ScLa$_3$O$_6$ (Ia-3)
functional: ML-r²SCAN
optical dielectric constant calculated with r2SCAN: 4.14

TaInRa$_2$O$_6$ (Fm-3m)
functional: ML-HSE
optical permittivity ε$_{opt}$: 4.20

HgS$_2$ (Ibca)
functional: ML-r2SCAN and r2SCAN+rVV10
optical permittivity ε$_{opt}$: 7.30

Sr$_2$BaAs$_2$ (P-3m1)
functional: ML-r2SCAN and r2SCAN+rVV10
optical permittivity ε$_{opt}$: 6.44

Sr$_2$Br$_3$Cl$_{13}$ (P-1)
functional: ML-PBE0
optical permittivity ε$_{opt}$: 3.28

Ti$_2$CaBaN$_4$ (P4mm)
functional: ML-r²SCAN
optical permittivity ε$_{opt}$: 7.58

Cs2H2P2O7 (P21/c)
functional: ML-r²SCAN
optical dielectric constant calculated with r2SCAN: 2.34

MgNiGe3O8 (R-3m)
functional: ML-HSE
optical permittivity ε$_{opt}$: 3.47

AgB$_2$SF$_7$ (R3m)
functional: ML-HSE
optical permittivity ε$_{opt}$: 2.26

Rb3BiO4(OH)2·3H2O (C2/c)
functional: ML-HSE
optical permittivity ε$_{opt}$: 2.55

Rb$_2$Ce$_2$S$_3$O$_9$F$_2$ (Cm)
functional: ML-r²SCAN
optical permittivity ε$_{opt}$: 2.97

BiCeLiS$_4$ (Imma)
functional: ML-r²SCAN
optical permittivity ε$_{opt}$: 7.47

GaEuZnO$_4$ (R3m)
functional: ML-r²SCAN
optical dielectric constant calculated with r2SCAN: 4.37

AlMgLaS$_4$ (Imma)
functional: ML-r2SCAN+rVV10 and HSE06
optical permittivity ε$_{opt}$: 5.28

tetragonal CoNa2RbO2 (I4/mmm, tetragonal)
functional: ML-HSE
optical permittivity ε$_{opt}$: 3.29

ScMgCsTe$_3$ (P1)
functional: ML-r²SCAN
optical dielectric constant calculated with r2SCAN: 5.78

rhombohedral SrHfB2O6 (R-3, rhombohedral)
functional: ML-r²SCAN
optical dielectric constant calculated with r2SCAN: 3.12

GeTeS (I212121)
functional: ML-r²SCAN
optical dielectric constant calculated with r2SCAN: 7.71

Nb$_2$LuYTeO$_{12}$ (C2/m)
functional: ML-r2SCAN and r2SCAN+rVV10
optical permittivity ε$_{opt}$: 4.22

WTl$_6$O$_{12}$ (R-3)
functional: ML-r²SCAN
optical dielectric constant calculated with r2SCAN: 7.00

potassium chromium disulfide (R-3m)
functional: ML-HSE
optical permittivity ε$_{opt}$: 5.83

K$_3$BO$_3$ (C2/m)
functional: ML-r²SCAN
optical permittivity ε$_{opt}$: 2.45

Ca2Mg2Se3S (Pmc21)
functional: ML-HSE
optical permittivity ε$_{opt}$: 4.93

DyOI (R-3m)
functional: ML-r²SCAN
optical dielectric constant calculated with r2SCAN: 4.34